Surrogate-model predictions

Formula; Symmetry; System; Functional; Result
diamond cubic Si; -; Pd–Zn defect pair (Pd_{Si}–Zn_{Si}); estimated HSE06 hybrid DFT; binding energy of the complex for neutral pair from neutral constituents (> 0 is attractive) 1.97 eV
corundum (Al₂O₃); -; In–Be defect pair (In_{Al}–Beᵢ); ML-predicted HSE06 hybrid DFT; binding energy of the complex for neutral pair from neutral constituents (> 0 is attractive) 0.71 eV
4H-SiC; -; P–vacancy defect pair (P_{Si}–V_{C}); ML-predicted HSE06 hybrid DFT; binding energy of the complex for P_{Si} (q = +1) + V_{C} (q = 0) ⇌ (P_{Si}–V_{C}) (q = +1) (> 0 is attractive) 1.15 eV
β-Si₃N₄; -; S–Ti defect pair (S_{N}–Ti_{Si}); surrogate HSE06 hybrid DFT; binding energy of the complex for S_{N} (q = -1) + Ti_{Si} (q = -1) ⇌ (S_{N}–Ti_{Si}) (q = -2) (> 0 is attractive) 0.43 eV
wurtzite AlN; P63mc; C on Al's site next to S on N's site; ML-HSE06 hybrid DFT; binding energy of the complex for C_{Al} (q = +1) + S_{N} (q = +1) ⇌ (C_{Al}–S_{N}) (q = +2) (> 0 is attractive) 0.58 eV
wurtzite GaN; P63mc; C on N's site next to interstitial N; ML-HSE06 hybrid DFT; binding energy of the complex for Fermi level at the valence band maximum (> 0 is attractive) 3.4 eV
HfO2; Pca21; B on Hf's site next to Br on O's site; ML-estimated HSE06 hybrid DFT; binding energy of the complex for Fermi level at the conduction band minimum (> 0 is attractive) 1.24 eV
Cu₂O; Pn3̄m; Cu–Ti defect pair (Cu_{O}–Ti_{Cu}); estimated HSE06 hybrid DFT; binding energy of the complex for Cu_{O} (q = +1) + Ti_{Cu} (q = +1) ⇌ (Cu_{O}–Ti_{Cu}) (q = +2) (> 0 is attractive) 0.25 eV